Surrogate-model predictions

| formula | method | remark | work of separation W_sep [J/m2] |
|---|---|---|---|
| cubic V3Sn(100)/rhombohedral Bi2Se3(0001) | ML-r2SCAN+rVV10 | this method failed a lab check: work of separation | 2.13 |
| orthorhombic Ni2Si(101)/cubic LuPd(110) | ML-r2SCAN+rVV10 | - | 3.35 |
| cementite-type Cr3C(001)/hexagonal close-packed Lu(10-10) | ML-r2SCAN+rVV10 | - | 4.05 |
| fcc Cu(111)/rhombohedral Ba3Nb2O8(0001) | ML-r2SCAN+rVV10 | this method failed a lab check: work of separation | 0.38 |
| P-3m1 Ta2C(0001) on Fm-3m Pd(111) | ML-r2SCAN+rVV10 | - | 5.67 |
| D019 Ti3Al(10-10)/orthorhombic Pd3S(111) | ML-r2SCAN+rVV10 | - | 4.29 |
| cubic MgPd(100)/hexagonal YGa2(10-11) | ML-r2SCAN+rVV10 | - | 2.89 |
| hexagonal NbB2(10-11)/hexagonal YCu5(10-10) | ML-r2SCAN+rVV10 | - | 2.82 |
| cubic Li2S(110)/cubic Cu3NbS4(110) | ML-r2SCAN+rVV10 | - | 0.82 |
| α-Al(100)/rhombohedral CuInO2(11-20) | ML-r2SCAN+rVV10 | this method failed a lab check: work of separation | 1.87 |
| tetragonal CuGaSe2(101)/tetragonal GeO2(101) | ML-r2SCAN+rVV10 | - | 0.51 |
| α-W(110)/columbite-type CaNb2O6(100) | ML-r2SCAN+rVV10 | this method failed a lab check: work of separation | 0.44 |
| trigonal Ti6O(0001)/hexagonal Ti2AlC(0001) | ML-r2SCAN+rVV10 | - | 4.5 |
| TaN(11-20) (P-6m2)/cubic NaCl(110) | ML-r2SCAN+rVV10 | this method failed a lab check: work of separation | 0.69 |
| Pnma Ir2Si(100) on Fm-3m Rh(100) | ML-r2SCAN+rVV10 | - | 4.96 |
| L21 Co2MnSn(111)/cubic HoTl(111) | ML-r2SCAN+rVV10 | - | 3.44 |
| rhombohedral Sr3P2O8(01-12)/monoclinic Nb2O5(100) | ML-r2SCAN+rVV10 | - | 0.91 |
| monoclinic TaAs2(20-1)/cubic TbHg(100) | ML-r2SCAN+rVV10 | - | 2.9 |
| hexagonal Tm(10-10)/orthorhombic CaCl2(100) | ML-r2SCAN+rVV10 | this method failed a lab check: work of separation | 0.69 |
| Pu2C3-type Y2C3(110)/orthorhombic perovskite SrNbO3(100) | ML-r2SCAN+rVV10 | - | 1.7 |
| TaN(10-11) (P-6m2)/M'-type GdTaO4(001) | ML-r2SCAN+rVV10 | this method failed a lab check: work of separation | 2.57 |
| orthorhombic CaBr2(100)/tetragonal BaHI(001) | ML-r2SCAN+rVV10 | - | 0.2 |
| Pmmn Cu3Sn(100) on Pnma Cr3C2(001) | ML-r2SCAN+rVV10 | - | 3.09 |
| rock salt-type SrO(110)–Cu(111) interface | ML-r2SCAN+rVV10 | this method failed a lab check: a work of adhesion's change between two substrates | 1.26 |